Neural-network predictions (not first-principles results).

Within ML-r²SCAN+U and HSE06, Mn9O16Zn3 (space group P-4m2, No. 115) is found to have an ε(0) of 11.0.
CeCs2O4Sr (space group P2/m, No. 10) (at 300 K) was studied in ML-DFT (r2SCAN), where its lattice thermal conductivity κ_l in the absence of isotopic disorder equals 2.64 W/(m·K).